amorphous W60Al20Si20 oxide
functional: ML-r2SCAN with HSE06's shift
remark: a learned potential made the glass; this method failed a lab check
estimated E_Tauc: 4.27 eV

non-crystalline SiZrOxNy (Si:Zr = 78:22, O:N = 23:77)
functional: ML-r2SCAN with HSE06's shift
remark: a learned potential made the glass; this method failed a lab check
estimated E_Tauc: 3.53 eV

non-crystalline POxNy (O:N = 91:9)
functional: ML-r2SCAN with HSE06's shift
remark: a learned potential made the glass; this method failed a lab check
estimated E_Tauc: 6.66 eV

amorphous Se88Zr7Ba5 oxynitride with 68% N
functional: ML-r2SCAN with HSE06's shift
remark: a learned potential made the glass; this method failed a lab check
estimated E_Tauc: 2.87 eV

non-crystalline HfYOxNy (Hf:Y = 53:47, O:N = 65:35)
functional: ML-r2SCAN with HSE06's shift
remark: a learned potential made the glass; this method failed a lab check
estimated E_Tauc: 3.52 eV

non-crystalline Al34As20Se41Te5
functional: ML-r2SCAN with HSE06's shift
remark: a learned potential made the glass; this method failed a lab check
estimated E_Tauc: 2.01 eV

non-crystalline La0.81Si0.15Hf0.04O1.595
functional: ML-r2SCAN with HSE06's shift
remark: a learned potential made the glass; this method failed a lab check
estimated E_Tauc: 5.23 eV

non-crystalline Se0.7Si0.2As0.1
functional: ML-r2SCAN with HSE06's shift
remark: a learned potential made the glass; this method failed a lab check
estimated E_Tauc: 1.99 eV

non-crystalline Ta0.51Bi0.29Ge0.2O2.11
functional: ML-r2SCAN with HSE06's shift
remark: a learned potential made the glass; this method failed a lab check
estimated E_Tauc: 4.36 eV

amorphous Si35Al32Mg18Fe15 oxide
functional: ML-r2SCAN with HSE06's shift
remark: a learned potential made the glass; this method failed a lab check
estimated E_Tauc: 4.63 eV

non-crystalline Si0.87Al0.07Ti0.06O1.965
functional: ML-r2SCAN with HSE06's shift
remark: a learned potential made the glass; this method failed a lab check
estimated E_Tauc: 4.98 eV

amorphous Ti70Sc16Fe14 oxide
functional: ML-r2SCAN with HSE06's shift
remark: a learned potential made the glass; this method failed a lab check
estimated E_Tauc: 4.01 eV

amorphous W48B28Hf24 oxide
functional: ML-r2SCAN with HSE06's shift
remark: a learned potential made the glass; this method failed a lab check
estimated E_Tauc: 4.29 eV

non-crystalline SiMgOxNy (Si:Mg = 91:9, O:N = 62:38)
functional: ML-r2SCAN with HSE06's shift
remark: a learned potential made the glass; this method failed a lab check
estimated E_Tauc: 5.36 eV

non-crystalline BLaSiOxNy (B:La:Si = 55:36:9, O:N = 66:34)
functional: ML-r2SCAN with HSE06's shift
remark: a learned potential made the glass; this method failed a lab check
estimated E_Tauc: 4.38 eV

non-crystalline Si0.6P0.21B0.19O2.01
functional: ML-r2SCAN with HSE06's shift
remark: a learned potential made the glass; this method failed a lab check
estimated E_Tauc: 7.88 eV